Formula  Space group  Functional  Bulk modulus [GPa]
Ga3HfO9Pb10  #99  ML-r2SCAN  41.0
Ba3P4S16Sr3  #154  ML-r²SCAN+rVV10  34.9
Ni2SnZn  #225  ML-r2SCAN  155
Hf4ZnSi3  P4/mmm  ML-r2SCAN  143
O6PbZr2  #60  ML-r2SCAN  157
Be6Co8Mo2NaSr2  #187  ML-r2SCAN  76
Se4Zr3  #65  ML-r2SCAN  84
Nb2TlIr  P63/mmc  ML-PBEsol  178